Estimates, from a fitted model

For each compound: ML-estimated thermal conductivity [W/mK]; ML-estimated fusion temperature [K]; ML-estimated volume per atom [Å³/atom]
NaGaS2 (sodium gallium sulfide): 3.50 1167 22
NaBeSn: 6.8 965 22
RbEr(SO4)2: 1.95 1167 14.3
Li0.96N0.04 (lithium nitride): 60 466 20
OsNiSb (osmium nickel antimonide): 16.9 1599 15.5
Tl2Ag4S3 (thallium silver sulfide): 0.286 823 22
LiNbSe3 (lithium niobium selenide) [R3c, No. 161]: 1.35 1079 21
Cd2Si: 7.4 854 22
SrAg2Te2 (strontium silver telluride): 0.62 1278 28
Ge0.8Si0.2Pb3O5: 1.02 1070 16.7
Sr4ErAl3O10 (strontium erbium aluminum oxide): 1.57 2014 14.3
CsK3Lu9ZnF33: 1.72 1290 14.4
Dy2NiO4 (dysprosium nickel oxide): 3.08 2238 12.1
P4Cl2O15: 2.74 408 14.4
BiCu0.6Ni0.4SeO [P4/nmm]: 0.94 1155 17.1
Zn3InP3 (zinc indium phosphide): 3.24 1229 20
Cr2Ag3Br9 (chromium silver bromide): 0.442 725 27
RbN2 (rubidium nitride): 2.78 696 22
RbSrF3: 2.37 1373 20
Ag2BeTe4Ge: 1.08 956 28
MnNi0.96Pd0.04Sb (manganese nickel palladium antimonide): 28.8 1318 17.3
Cd8Sn3Ge (cadmium tin germanide): 22.6 581 25
GeGaTe3: 1.04 840 30
CuIr2Te3.9S0.1: 3.42 1232 23
Lu3TaO7: 1.37 2519 12.7
Cd6Ga3Ag9Sb10 (cadmium gallium silver antimonide): 6.2 788 23
intermetallic La3Ga2Co4: 3.04 1168 19.9
AgBiTeO: 0.61 1071 21
Tl11Ga0.1Rh1.9: 14.6 597 26
CaScTaO5 (calcium scandium tantalum oxide): 3.11 2154 12.9
LaTl3Bi2Se6 (lanthanum thallium bismuth selenide): 0.51 1146 30